# Learned estimates of DFT results for possibly hypothetical materials (not first-principles results)

Within ML-hybrid DFT (HSE06), Cu2MgO4 (Cmcm) is found to have an electronic part of the relative permittivity (ε_el) of 10. Within ML-hybrid DFT (HSE06), As2TeS6 (R3) is found to have an electronic part of the relative permittivity (ε_el) of 9. SrSn4O9 (P-4) was studied in ML-DFT (r2SCAN), where its electronic part of the relative permittivity (ε_el) equals 3.7. Within ML-DFT (r2SCAN), Ca2WTc2O12 (P21) is found to have a high-frequency dielectric constant ε_∞ (r2SCAN) of 3.0. Within ML-DFT (r2SCAN), HgBi2Se4 (I-4) is found to have an electronic part of the relative permittivity (ε_el) of 13. K2Zn4Mn2Si4O15 (Imm2) was studied in ML-r2SCAN+U and HSE06, where its electronic part of the relative permittivity (ε_el) equals 2.7. Within ML-DFT (r2SCAN), Cs5Dy2BBr4Cl10 (Cmcm) is found to have an electronic part of the relative permittivity (ε_el) of 2.7. Within ML-r2SCAN and r2SCAN+rVV10, Ba4In2Te2Se5 (P4/mbm) is found to have an electronic part of the relative permittivity (ε_el) of 6.3.